Estimated by a model fitted to DFT

{"formula": "Fd-3m LaPt2(110) on R-3m KLaTe2(11-20)", "xc": "estimated r2SCAN+rVV10", "remark": "this method failed a lab check: work of separation", "work of separation [J m⁻²]": 1.28}
{"formula": "rhombohedral Sb₂TeSe₂(0001)/SiO₂(001) (P4₁2₁2) interface", "xc": "estimated r2SCAN+rVV10", "work of separation [J m⁻²]": 0.65}